Values estimated by a neural network for possibly hypothetical materials (not first-principles results):

| compound | space group | theory | result |
|---|---|---|---|
| tetragonal Ni9In5Y22 | I-42m | ML-r2SCAN | ωp 1.2 eV |
| Y16GeSb6Te3As3 | P4/mbm | ML-r2SCAN+rVV10 | ωp 2.5 eV |
| Sc2Ir2Zn | C2/c | ML-r2SCAN | unscreened plasma frequency ωp from the r²SCAN functional 2.2 eV |
| hexagonal GaPt2Y | P63/mmc | ML-r2SCAN | ωp 5.0 eV |
| orthorhombic AuSn3In2Al2Nb3 | Cmmm | ML-r2SCAN | ωp 2.8 eV |
| tetragonal Sn4Sr12N3 | P4/mmm | ML-r2SCAN | ωp 1.7 eV |
| rhombohedral PtRh6Ni2Zr3 | R-3m | ML-r2SCAN | ωp 3.4 eV |
| cubic InTi3 | Pm-3n | ML-r2SCAN, from the Fermi surface | ⟨ωp⟩ 2.3 eV |